Surrogate-model predictions

L12 NbRh<sub>3</sub>(111) with an orthorhombic Ir<sub>2</sub>Si(001) overlayer; ML-r2SCAN+rVV10; work of separation W<sub>sep</sub>: 4.4 J m⁻²
rhombohedral Sr<sub>2</sub>NI(10-14) with a hexagonal PbI<sub>2</sub>(0001) overlayer; ML-r2SCAN+rVV10; work of separation W<sub>sep</sub>: 0.3 J m⁻²
orthorhombic CoAsS(010) with a cubic ZrRu(111) overlayer; ML-r2SCAN+rVV10 (remark: this method failed a lab check: work of separation); work of separation W<sub>sep</sub>: 2.8 J m⁻²
hexagonal LaCu<sub>2</sub>(10-10) with a tetragonal VNi<sub>3</sub>(112) overlayer; ML-r2SCAN+rVV10; work of separation W<sub>sep</sub>: 3.4 J m⁻²
3C-Ag(100) with a cubic Pd<sub>3</sub>Sn(111) overlayer; ML-r2SCAN+rVV10; work of separation W<sub>sep</sub>: 2.4 J m⁻²
Ba(110) on Sr-ended SrMoO3(001) (cubic perovskite structure); ML-r2SCAN+rVV10 (remark: this method has passed no lab check, and failed one on pairs that react); work of separation W<sub>sep</sub>: 0.8 J m⁻²
hexagonal NbAu<sub>2</sub>(11-20) with a cubic MgPd(111) overlayer; ML-r2SCAN+rVV10; work of separation W<sub>sep</sub>: 3.1 J m⁻²
I4/mcm CoSn2(101) on C2/m TiO(20-1); ML-r2SCAN+rVV10; work of separation W<sub>sep</sub>: 1.8 J m⁻²
orthorhombic FeAl<sub>3</sub>Si<sub>2</sub>(001) with an α-Tl(0001) overlayer; ML-r2SCAN+rVV10; work of separation W<sub>sep</sub>: 1.5 J m⁻²
Cmcm TiSi2(021) on P4/mmm PdHg(110); ML-r2SCAN+rVV10; work of separation W<sub>sep</sub>: 2.2 J m⁻²
cubic Ti<sub>2</sub>C(110) with an inverse perovskite Ti<sub>3</sub>AlN(100) overlayer; ML-r2SCAN+rVV10; work of separation W<sub>sep</sub>: 3.6 J m⁻²
Pm-3m MgPd(100) on I41/amd YPO4(110); ML-r2SCAN+rVV10 (remark: this method failed a lab check: work of separation); work of separation W<sub>sep</sub>: 1 J m⁻²
zinc-blende BN(100) with an orthorhombic SrCO<sub>3</sub>(101) overlayer; ML-r2SCAN+rVV10; work of separation W<sub>sep</sub>: 1.4 J m⁻²
trigonal BaMg<sub>2</sub>As<sub>2</sub>(10-11) with an orthorhombic NiGe(001) overlayer; ML-r2SCAN+rVV10 (remark: this method failed a lab check: work of separation); work of separation W<sub>sep</sub>: 1 J m⁻²
Fm-3m YSb(100) on I4/m Zr5Te4(110); ML-r2SCAN+rVV10; work of separation W<sub>sep</sub>: 0.7 J m⁻²
cubic SrTiO<sub>3</sub>(110) with an orthorhombic InS(010) overlayer; ML-r2SCAN+rVV10; work of separation W<sub>sep</sub>: 0.8 J m⁻²
I4/mmm NbPd3(101) on P4/nmm LaCuOSe(100); ML-r2SCAN+rVV10 (remark: this method failed a lab check: work of separation); work of separation W<sub>sep</sub>: 2.8 J m⁻²
Mo(110)/YF<sub>3</sub>(111) stack; ML-r2SCAN+rVV10 (remark: this method failed a lab check: a work of adhesion's change between two substrates); work of separation W<sub>sep</sub>: 0.8 J m⁻²
W(110)/MgB<sub>2</sub>(10−11) stack; ML-r2SCAN+rVV10 (remark: this method has passed no lab check, and failed one on pairs that react); work of separation W<sub>sep</sub>: 4.3 J m⁻²
α-Ga(100) with a face-centered cubic Pb(110) overlayer; ML-r2SCAN+rVV10; work of separation W<sub>sep</sub>: 1 J m⁻²
tetragonal Pd<sub>4</sub>Se(001) with a B2 PrHg(110) overlayer; ML-r2SCAN+rVV10; work of separation W<sub>sep</sub>: 3.4 J m⁻²
Pcca BiGaO3(001) on Fm-3m CaF2(110); ML-r2SCAN+rVV10; work of separation W<sub>sep</sub>: 0.7 J m⁻²
monoclinic Cu<sub>2</sub>SiS<sub>3</sub>(010) with a monoclinic InTaO<sub>4</sub>(110) overlayer; ML-r2SCAN+rVV10; work of separation W<sub>sep</sub>: 1.3 J m⁻²
monoclinic Gd<sub>3</sub>BiO<sub>3</sub>(100) with a cubic LuMg(100) overlayer; ML-r2SCAN+rVV10 (remark: this method failed a lab check: work of separation); work of separation W<sub>sep</sub>: 2.4 J m⁻²